Machine-learning estimates, not calculations

## Nb (110) on a ZrO2 (110) (polar orthorhombic hafnia structure) substrate
ML-estimated r2SCAN+rVV10 results
remark: this method failed a lab check: a work of adhesion's change between two substrates
work of separation (WoS): 2.1 J m-2

## film of P-43m Cu3VSe4 (100) on Pa-3 RuS2 (100)
ML-estimated r2SCAN+rVV10 results
work of interfacial separation: 1.1 J m-2

## Au(111) on C-ended Ti3AlC(001) (antiperovskite structure)
ML-estimated r2SCAN+rVV10 results
remark: this method has passed no lab check, and failed one on pairs that react
work of separation (WoS): 2.6 J m-2

## Im-3m Fe(110) on Pm-3m PdCu3(110)
ML-estimated r2SCAN+rVV10 results
work of interfacial separation: 3.4 J m-2

## film of Fm-3m RbBr (110) on Pm-3m KZnF3 (100)
ML-estimated r2SCAN+rVV10 results
work of interfacial separation: 0.5 J m-2

## film of Im-3m Na (110) on P6_3/mmc WB2 (10-12)
ML-estimated r2SCAN+rVV10 results
work of interfacial separation: 1.5 J m-2

## film of Fm-3m Rh2P (111) on P6_3/mmc Sr (10-11)
ML-estimated r2SCAN+rVV10 results
work of interfacial separation: 2.1 J m-2

## film of Fm-3m HfN (100) on P3_221 SiO2 (10-10)
ML-estimated r2SCAN+rVV10 results
remark: this method failed a lab check: work of separation
work of interfacial separation: 2.8 J m-2

## Cc Cu2GeS3(010) on R-3c LaAlO3(11-20)
ML-estimated r2SCAN+rVV10 results
work of interfacial separation: 1.2 J m-2

## film of P-31c Ti6O (10-10) on Immm Nb3B4 (001)
ML-estimated r2SCAN+rVV10 results
work of interfacial separation: 4.3 J m-2

## film of Pm-3m FeNi3 (110) on F-43m GaAs (110)
ML-estimated r2SCAN+rVV10 results
remark: this method failed a lab check: work of separation
work of interfacial separation: 2.4 J m-2

## film of I4/mmm BaO2 (001) on Fd-3m C (100)
ML-estimated r2SCAN+rVV10 results
work of interfacial separation: 1.2 J m-2

## Ti (0001) on a NbB (111) (CrB structure) substrate
ML-estimated r2SCAN+rVV10 results
remark: this method has passed no lab check, and failed one on pairs that react
work of separation (WoS): 4.9 J m-2

## film of Pm-3m TbMg (100) on Fm-3m ZrB12 (100)
ML-estimated r2SCAN+rVV10 results
work of interfacial separation: 4.1 J m-2

## film of Pnma GdGaO3 (001) on Fm-3m ScN (100)
ML-estimated r2SCAN+rVV10 results
work of interfacial separation: 1.3 J m-2

## film of P-3m1 Zr5Te6 (10-11) on C2/m SrBi2O4 (100)
ML-estimated r2SCAN+rVV10 results
remark: this method failed a lab check: work of separation
work of interfacial separation: 0.4 J m-2

## film of P6/mmm TiB2 (10-11) on P6_3/mmc BaAgSb (11-20)
ML-estimated r2SCAN+rVV10 results
remark: this method failed a lab check: work of separation
work of interfacial separation: 1.6 J m-2

## I41/amd Sn(110) on P41212 Ti5Si4(100)
ML-estimated r2SCAN+rVV10 results
work of interfacial separation: 2.4 J m-2

## Sb (0001) on a Na2O (110) (antifluorite structure) substrate
ML-estimated r2SCAN+rVV10 results
remark: this method failed a lab check: a work of adhesion's change between two substrates
work of separation (WoS): 0.5 J m-2

## Ru (0001) on a BaF2 (110) (fluorite structure) substrate
ML-estimated r2SCAN+rVV10 results
remark: this method failed a lab check: a work of adhesion's change between two substrates
work of separation (WoS): 0.5 J m-2

## film of P6_3/mmc Nd (0001) on Pmmn Cu3Sn (001)
ML-estimated r2SCAN+rVV10 results
work of interfacial separation: 2.3 J m-2

## film of Fm-3m RbBr (100) on Pnma MoO3 (100)
ML-estimated r2SCAN+rVV10 results
work of interfacial separation: 0.2 J m-2

## film of Fm-3m LaTe (100) on Fm-3m CaO (100)
ML-estimated r2SCAN+rVV10 results
remark: this method failed a lab check: work of separation
work of interfacial separation: 0.5 J m-2

## film of Pnma LaAsTe (100) on P4/nmm LaOF (101)
ML-estimated r2SCAN+rVV10 results
work of interfacial separation: 0.6 J m-2

## Sc(0001) on Ti-ended Ti2SnC(0001) (211 MAX structure)
ML-estimated r2SCAN+rVV10 results
remark: this method has passed no lab check, and failed one on pairs that react
work of separation (WoS): 3.4 J m-2

## Ir (001) on a Si-terminated W5Si3 (110) (W5Si3 structure) substrate
ML-estimated r2SCAN+rVV10 results
remark: this method has passed no lab check, and failed one on pairs that react
work of separation (WoS): 4.7 J m-2

## Fm-3m TiN(100) on Fm-3m HoN(100)
ML-estimated r2SCAN+rVV10 results
remark: this method failed a lab check: work of separation
work of interfacial separation: 1.2 J m-2

## film of P6/mmm ThIr5 (0001) on P2_1/m Pt6Si5 (001)
ML-estimated r2SCAN+rVV10 results
work of interfacial separation: 4.9 J m-2

## film of Im-3m W (110) on P6_3/mmc LiNbO2 (0001)
ML-estimated r2SCAN+rVV10 results
remark: this method failed a lab check: work of separation
work of interfacial separation: 0.9 J m-2

## Cr (110) on a TiO2-terminated SrTiO3 (001) (cubic perovskite structure) substrate
ML-estimated r2SCAN+rVV10 results
remark: this method failed a lab check: a work of adhesion's change between two substrates
work of separation (WoS): 2.2 J m-2

## film of Cmcm CaTi2O4 (001) on Fm-3m YH2 (110)
ML-estimated r2SCAN+rVV10 results
work of interfacial separation: 1.6 J m-2

## film of Pm-3m PrHg (110) on P4_2/mnm MnF2 (100)
ML-estimated r2SCAN+rVV10 results
remark: this method failed a lab check: work of separation
work of interfacial separation: 1.5 J m-2